Machine-learning estimates, not calculations

Tl(0001) on Si3N4(10−10) (α-silicon nitride structure) by ML-estimated r²SCAN+rVV10 (remark: this method failed its lab check) -> ideal work of separation 1.08 J/m²